ML estimates for real and hypothetical materials (not first-principles results)

ML-r2SCAN meta-GGA gives Sr5Y2Tl2Ag10Te12Se2 (P1, No. 1) a vibrational free energy (50 K) of 14.0 meV/atom.
ML-DD-RSH-CAM gives an Y atom occupying a Cd lattice site (Y_Cd) in MgCd7O8 (P3m1, No. 156) (remark: further charges may be stable) a transition level below conduction band (+1/0) of 0.14 eV.